Predictions of a model fitted to DFT

compound, theory, remark, W_sep [J m⁻²]
CoIO3 homobilayer, ML-r2SCAN+rVV10, this method failed a lab check, 0.52
YCuH2Te6 homobilayer, ML-r2SCAN+rVV10, this method failed a lab check, 0.34
CsCd5Cl11 homobilayer, ML-r2SCAN+rVV10, this method failed a lab check, 0.26
Mg2Bi2S5 homobilayer, ML-r2SCAN+rVV10, this method failed a lab check, 0.31
ZrNbS4 homobilayer, ML-r2SCAN+rVV10, this method failed a lab check, 0.33
bilayer CoTe2, ML-r2SCAN+rVV10, this method failed a lab check, 0.79
CoNiS4 homobilayer, ML-r2SCAN+rVV10, this method failed a lab check, 0.79
bilayer HgTiSe3, ML-r2SCAN+rVV10, this method failed a lab check, 0.33
NaTaCl6 homobilayer, ML-r2SCAN+rVV10, this method failed a lab check, 0.22
ZrOsS4 homobilayer, ML-r2SCAN+rVV10, this method failed a lab check, 0.33
bilayer NbRhS4, ML-r2SCAN+rVV10, this method failed a lab check, 0.34
CrGeTe3 homobilayer, ML-r2SCAN+rVV10, this method failed a lab check, 0.29
bilayer Pt2VTe2, ML-r2SCAN+rVV10, this method failed a lab check, 0.44
bilayer VPS3, ML-r2SCAN+rVV10, this method failed a lab check, 0.26
CuTe2Cl homobilayer, ML-r2SCAN+rVV10, this method failed a lab check, 0.33
CrOCl homobilayer, ML-r2SCAN+rVV10, this method failed a lab check, 0.24
two-layer black germanium, ML-r2SCAN+rVV10, this method failed a lab check, 0.35
Pb2Bi2Te5 homobilayer, ML-r2SCAN+rVV10, this method failed a lab check, 0.31
ScAgAs2Se6 homobilayer, ML-r2SCAN+rVV10, this method failed a lab check, 0.28
bilayer CaHI, ML-r2SCAN+rVV10, this method failed a lab check, 0.23
AsI3 homobilayer, ML-r2SCAN+rVV10, this method failed a lab check, 0.21
Sb2S3 homobilayer, ML-r2SCAN+rVV10, this method failed a lab check, 0.29
ZrBr homobilayer, ML-r2SCAN+rVV10, this method failed a lab check, 0.28
NbS2Br2 homobilayer, ML-r2SCAN+rVV10, this method failed a lab check, 0.22
Pb3Ti4 homobilayer, ML-r2SCAN+rVV10, this method failed a lab check, 0.41
HfGeTe4 homobilayer, ML-r2SCAN+rVV10, this method failed a lab check, 0.35
bilayer ZrMnSeO6, ML-r2SCAN+rVV10, this method failed a lab check, 0.43
2L-In2Ge2O5(OH)4 (SG 1), ML-r2SCAN+rVV10, this method failed a lab check, 0.44
ZrTeSe homobilayer, ML-r2SCAN+rVV10, this method failed a lab check, 0.29
Sb2Se2S homobilayer, ML-r2SCAN+rVV10, this method failed a lab check, 0.30
2L-NbCl3 (SG 151), ML-r2SCAN+rVV10, this method failed a lab check, 0.21
bilayer TcSe3F, ML-r2SCAN+rVV10, this method failed a lab check, 0.30